# Values estimated by a neural network for known or invented materials (not first-principles results)

NiVTaO₆ in P4₂nm by ML-r²SCAN+U shifted to the HSE06 gap => zero-frequency electronic refractive index 2.60
amorphous Fe₆₄Hf₅B₃₁ alloy by ML-r²SCAN (remark: a learned potential made the glass) => average coordination number Z 11.9
Ca2Hg3Te2Se3 in Cm, Li on Hg's site, in the growth that favours it most by ML-r²SCAN+rVV10 with HSE06 band edges (remark: further charges may be stable) => formation energy in the +1 charge state with the Fermi level at the valence band maximum 0.82 eV
Cu₂OF₂ in Fddd by ML-HSE06 => electronic polarizability 5.71 Å³ per formula unit